Surrogate-model predictions

Q: What does surrogate HSE06 give for Si_i in charge state +2 in C (diamond-cubic)?
A: The migration barrier is 2.09 eV.

Task: estimate the surrogate HSE06 result for a Cu_i interstitial paired with interstitial F in monoclinic HfO2 [P21/c].
Answer: binding energy (positive if they attract) (Cu_i(+1) + F_i(-1) → Cu_i–F_i(0)) 0.64 eV

Q: What does estimated r2SCAN give for the +2 state of Ba interstitial in La2O3 (hexagonal)?
A: The diffusion barrier is 1.33 eV.

Task: estimate the ML-estimated HSE06 result for the P_Si-Fe_i complex in α-quartz SiO2 [P3221].
Answer: binding energy with pair and constituents neutral 1.28 eV

Q: What does estimated HSE06 give for P on the B sublattice in the first coordination shell of substitutional Ti on the B site in h-BN [P63/mmc]?
A: The reaction energy gain for P_B(+2) + Ti_B(0) → P_B–Ti_B(+2) is 0.57 eV.

Task: estimate the estimated HSE06 result for Ca on Hf's site next to W on Zr's site in Hf0.5Zr0.5O2 in hafnia's polar orthorhombic form, with Hf and Zr in alternate (001) planes.
Answer: binding energy (positive if they attract) (Ca_Hf(-2) + W_Zr(0) → Ca_Hf–W_Zr(-2)) 0.13 eV

Task: estimate the ML-estimated HSE06 result for nitrogen on the carbon site paired with an extra, interstitial beryllium atom in 4H-SiC (remark: shallow levels aren't counted).
Answer: +3/+1 thermodynamic level (from VBM) 1.23 eV

Q: What does surrogate HSE06 give for the Pd_Si-Pt_Si pair in silicon (remark: shallow levels aren't counted)?
A: The E(+1/0) − E_VBM is 0.27 eV.

Q: What does ML-estimated HSE06 give for a complex of sodium on the indium site and interstitial oxygen in cubic In2O3 (remark: shallow levels aren't counted)?
A: The distance of the +1/0 level below the conduction band is 2.02 eV.

Q: What does ML-predicted HSE06 give for the Ti-on-Al substitution immediately neighbouring Sn at a site normally held by Al in sapphire (Al2O3)?
A: The E_B (neutral) is 0.56 eV.

Q: What does ML-estimated HSE06 give for Te substituting for Sb adjacent to interstitial Mn in GaSb-I?
A: The binding energy (positive if they attract) (Te_Sb(+1) + Mn_i(+1) → Te_Sb–Mn_i(+2)) is -0.07 eV.

Task: estimate the ML-estimated HSE06 result for the 1NN complex of one Sn atom in place of a host Ga atom with the Cl interstitial in wurtzite GaN [P63mc].
Answer: stabilization energy of the pair in Sn_Ga(+1) + Cl_i(+1) → Sn_Ga–Cl_i(+2) -0.61 eV

Q: What does ML-predicted r2SCAN give for interstitially diffusing Br with charge +1 in LaAlO3 (rhombohedral)?
A: The migration barrier is 1.31 eV.

Q: What does estimated HSE06 give for the Sc_Al-Cr_i complex in wurtzite AlN [P63mc]?
A: The binding energy (positive if they attract) (Sc_Al(0) + Cr_i(+2) → Sc_Al–Cr_i(+2)) is 0.28 eV.

Q: What does ML-r2SCAN give for Si(Ca) diffusing via V(Ca) with charge 0 in CaF2 (fluorite-type)?
A: The rate-limiting migration barrier is 2.12 eV.

Task: estimate the estimated HSE06 result for C occupying one O site paired with the Ni interstitial at nearest-neighbour distance in anatase TiO2 [I41/amd] (remark: shallow levels aren't counted).
Answer: transition level above valence band (+4/+2) 2.94 eV